Surrogate-model predictions

Calculations on a complex of a tungsten atom occupying a hafnium site and an extra, interstitial carbon atom in monoclinic HfO2 [P21/c] with estimated HSE06 yield a complex binding energy, W_Hf(-1) + C_i(-3) → W_Hf–C_i(-4) of 0.73 eV. Calculations on vanadium (V, which isn't a vacancy) on C's site next to interstitial Be in 4H-SiC [P63mc] with surrogate HSE06 yield a complex binding energy (positive = bound) for vanadium_C′ + Be_i^× → (vanadium_C-Be_i)′ of 1.06 eV.